# Machine-learning estimates for materials that may not exist (not calculations)

Calculations on a Sm_{H} center in PbC2O4·2H2O [No. 62] with ML-HSE06 hybrid DFT (remark: further charges may be stable; 4f levels left out) yield a transition level above valence band (+1/0) of 2.4 eV.

Calculations on a W_{Ta} center in orthorhombic CaTa2O6 with ML-r2SCAN with HSE06 band edges (remark: further charges may be stable) yield a transition level above valence band (+1/0) of 3.8 eV.

With ML-r2SCAN with HSE06 band edges, we obtain for a Nd_{Cd} center in Cd2Ge2AsSb3 [No. 5] (remark: further charges may be stable; 4f levels left out) a transition level above valence band (+1/0) of 0.3 eV.

Calculations on a V_{As} center in Sr5As2S2 [No. 14] with ML-r2SCAN with HSE06 band edges (remark: further charges may be stable) yield a transition level above valence band (+1/0) of 1.8 eV.

With ML-HSE06 hybrid DFT, we obtain for a H_{S} center in KTbS2 [No. 166] (remark: further charges may be stable; 4f levels left out) a transition level above valence band (+1/0) of 2.8 eV.

With ML-DD-RSH-CAM, we obtain for a H_{i} center in RbNbO3 [No. 221] (remark: further charges may be stable) a transition level above valence band (+1/0) of 3.7 eV.

With ML-HSE06 hybrid DFT, we obtain for a Zn_{S} center in MgZnCd4S6 [No. 65] (remark: further charges may be stable) a transition level above valence band (+1/0) of 1.7 eV.

With ML-r2SCAN with HSE06 band edges, we obtain for a V_{Se} center in BeSe [No. 216] (remark: further charges may be stable) a transition level above valence band (+1/0) of 2.0 eV.

With ML-r2SCAN with HSE06 band edges, we obtain for a F_{O} center in Ba8Mn6GePbO24 [No. 2] (remark: further charges may be stable) a transition level above valence band (+1/0) of 2.4 eV.

With ML-r2SCAN with HSE06 band edges, we obtain for a Cr_{V} center in zircon-type YVO4 (remark: further charges may be stable) a transition level above valence band (+1/0) of 2.7 eV.

Calculations on a Sb_{Se} center in ScSiSe3 [No. 148] with ML-HSE06 hybrid DFT (remark: further charges may be stable) yield a transition level above valence band (+1/0) of 0.9 eV.

Calculations on interstitial Sr in Sr2CeO4 [I4/mmm] with ML-r2SCAN with HSE06 band edges (remark: further charges may be stable) yield a transition level above valence band (+1/0) of 3.5 eV.

Calculations on a H_{i} center in BaIn2O4 [No. 14] with ML-r2SCAN with HSE06 band edges (remark: further charges may be stable) yield a transition level above valence band (+1/0) of 2.7 eV.

Calculations on a Zn_{In} center in cubic AgIn5S8 with ML-r2SCAN with HSE06 band edges (remark: further charges may be stable) yield a transition level above valence band (+1/0) of 0.3 eV.

Calculations on Se on P's site in CdSbP [C2] with ML-HSE06 hybrid DFT (remark: further charges may be stable) yield a transition level above valence band (+1/0) of 0.7 eV.

Calculations on Sr on Rb's site in Rb4NaReB3H21 [P-1] with ML-HSE06 hybrid DFT (remark: further charges may be stable) yield a transition level above valence band (+1/0) of 5.3 eV.